Estimates, from a fitted model

# ML-estimated band gap [eV]; ML-estimated atomic volume [Å³]; ML-estimated enthalpy of formation from the elements [eV/atom]; ML-estimated Young modulus [gigapascals]; ML-estimated dielectric constant ε_∞
Ca7B3O9F5 6.50, 12.73, -3.51, 90, 2.5
EuYCuS3 1.93, 21.6, -1.95, 80, 6.5
Ag0.925Al0.925Pb0.03Mn0.12Se2 2.43, 24.2, -0.72, 47, 5.9
P213 Na3Ga0.04Sb0.96Se3 2.06, 26.3, -0.94, 29, 5.2
SrHg2MgTe4 1.07, 31.6, -0.79, 37, 10
CaBr1.8F0.2 6.49, 29.5, -2.53, 30, 3.1
RbSnSb 0.50, 38.2, -0.39, 32, 10
Sr0.7Ba0.3TeSe2 1.21, 29.5, -1.14, 45, 9